Estimates, from a fitted model

For each compound: ML-estimated band gap [electron-volts]; ML-estimated thermal conductivity [W/(m K)]; ML-estimated rigidity modulus [GPa]; ML-estimated enthalpy of formation ΔH_f [eV/atom]; ML-estimated atomic volume [Å^3]
BaZnSiS4 is 4.25 1.26 21.0 -1.48 24
Al2Ag2Te3O is 1.84 0.65 15.8 -0.79 25
Nd$_2$MoO$_6$ is 3.36 2.45 48.1 -3.09 14.0
Li$_{0.5}$SiBa$_{0.175}$Pb$_{1.575}$Se$_4$ is 1.64 0.425 14.7 -0.68 27
Ga$_{32}$Ir$_6$Se$_{21}$ is 1.43 2.29 34.0 -0.63 21
Zn$_2$MoGeO$_7$ is 3.74 2.24 31.7 -1.88 13.3
Ba$_2$LiNb$_3$O$_{10}$ is 3.41 1.48 61 -3.05 13.7
Li$_{0.12}$Zn$_{0.88}$Ge$_{1.1}$Ga$_{0.9}$N$_3$ is 3.14 13.5 97 -0.49 11.6
Tb2ClZrN3 is 2.23 3.81 57 -2.05 16.1
SrAgSb$_{0.9}$As$_{0.1}$ is 0.70 1.60 29.7 -0.75 28
orthorhombic RbVSeO6 (P2_12_12_1) is 2.41 1.62 20.1 -1.70 15.5
LiZn0.95Cd0.05P is 2.05 5.8 54 -0.65 16.2
Sr3Sc2Au2S2O5 is 2.64 1.95 38.2 -2.59 16.6
Mn0.35Zn0.65RhO3 is 1.41 5.6 65 -1.38 10.4
LiTiAg$_3$Te$_4$ is 1.36 0.76 10.0 -0.48 28
ZnO$_{0.24}$S$_{0.76}$ is 3.06 6.1 34.7 -1.18 17.8
Hf3MnW6O26 is 2.95 3.14 35.8 -2.54 16.6
Li$_2$Tl$_2$In$_2$Se$_5$ is 1.95 0.61 13.0 -0.79 27
Rb2DyCu3Te4 is 1.24 0.79 16.4 -0.87 29
Bi$_3$IO$_4$ is 2.30 1.16 24.4 -1.21 19.9
ErSCl is 3.85 3.15 18.6 -2.47 26
In$_{0.1}$Ga$_{0.9}$Sb is 0.63 10.0 31.3 -0.20 29
Bi0.41Sb0.59SeI is 1.45 0.62 11.1 -0.31 32
K$_{0.75}$Ag$_{0.25}$V$_2$I$_3$O$_{13}$ is 2.09 1.16 19.5 -1.19 15.0